FrCdP [P63/mmc], (10-13) surface by ML-r2SCAN+rVV10 → surface energy σ 0.5 J/m^2
amorphous Si54Fe46 oxide by ML-r2SCAN with HSE06's shift (remark: a learned potential made the glass; this method failed a lab check) → estimated Tauc gap 4.5 eV
B4Ti3 [P4/mnc, No. 128] by ML-r2SCAN meta-GGA (remark: without LO-TO splitting) → maximum zone-center phonon frequency (no LO-TO splitting) 873 cm^-1
GaMo6Zn [Pm-3, No. 200] by ML-r2SCAN meta-GGA → room-temperature resistivity 24 micro-ohm cm
V2O5 (vanadium pentoxide) [Pmmn, No. 59], Si_V by ML-HSE06 hybrid DFT (remark: further charges may be stable) → E(+1/0) - E_VBM 1.7 eV
GaSmTe3 [Pnma, No. 62], V_Sm migration, ion charge: 3, path: the easiest by ML-r2SCAN on a learned potential's paths → activation energy for migration 1.6 eV
HfSe4Sn [P4122, No. 91] by ML-r2SCAN+rVV10 (remark: without LO-TO splitting) → maximum zone-center phonon frequency (no LO-TO splitting) 242 cm^-1
Nb-terminated 211 MAX-structured Nb2AlC (0001) covered by Os (0001) by ML-r2SCAN+rVV10 (remark: this method failed a lab check) → work of separation W_sep 6.2 J/m^2
Ir2KNi4O16Pd (010) surface [Cmm2, No. 35] by ML-r2SCAN meta-GGA → WF 5.0 eV
Mn8Pd [I4/mmm, No. 139] by ML-r2SCAN meta-GGA → room-temperature resistivity 38 micro-ohm cm
I4/mcm Ta5Si3 (110) on R-3c InF3 (01-12) by ML-r2SCAN+rVV10 (remark: this method failed a lab check) → work of separation W_sep 2.4 J/m^2
Rb2Rh4SiP3 [Amm2], (001) surface by ML-RPBE → RPBE ΔE_ads(*N) 1.2 eV
ClLa4O8PSi2 [P21/m, No. 11] by ML-r2SCAN+rVV10 → electron effective mass m* 5 m_0
Y2GeO [P63/mmc], (21-30) surface by ML-r2SCAN+rVV10 → surface energy σ 1.2 J/m^2
AgCl4Sc [C2/c, No. 15] by ML-r2SCAN+rVV10 → formation energy -1.8 eV per atom
RbCu3Se2 [P-3m1] by ML-r2SCAN+rVV10 → hole effective mass m_h* 0.7 m_0
CuS2Y [P63/mcm, No. 193] by ML-HSEsol → static relative permittivity 12
PbF4 [I4/mmm] by ML-r2SCAN+rVV10 → estimated electronic band gap 2.5 eV
a-Sr0.7Hf0.3O1.3/SiGe3 heterojunction by ML-r2SCAN with hybrid band edges (remark: a learned potential made the glass; this method failed a lab check) → E_c(Sr0.7Hf0.3O1.3) - E_c(SiGe3) 2.0 eV
bcc chromium, dilute solid solution of lanthanum by ML-r2SCAN meta-GGA → solution enthalpy referenced to the pure solute element 4.8 eV
Ca0.5Pb0.5ZrO3/KNb0.5Sb0.5O3 on Ba0.5Ca0.5HfO3(001) by an ML model of a dielectric-dependent hybrid+SOC (remark: this method failed a lab check) → E_c(KNb0.5Sb0.5O3) - E_c(Ca0.5Pb0.5ZrO3) -1.4 eV
CuO6TiY2 [P21/c, No. 14] by ML-r2SCAN meta-GGA → hole effective mass m_h* 4 m_0
non-crystalline MgO–Al2O3–SiO2 (54.3 mol% MgO, 23.5 mol% Al2O3, 22.2 mol% SiO2) by ML-r2SCAN meta-GGA (remark: a learned potential made the glass) → estimated E_g including tail states 3.9 eV
Ga4NbTi2 (001) surface [I4/mmm, No. 139] by ML-r2SCAN meta-GGA → surface energy σ 1.7 J/m^2